Na2CuAsS4 (I-4) was studied in ML-r2SCAN, where its εs equals 10.